Machine-learning estimates, not calculations

Within ML-estimated r2SCAN+rVV10, the BAs(110) (F-43m)/LiZnN(110) (F-43m) interface is found to have a work of separation of 2.6 J/m².
the Sm(0001) (P63/mmc)/NdCd(111) (Pm-3m) interface was studied in ML-estimated r2SCAN+rVV10, where its work of separation equals 2 J/m².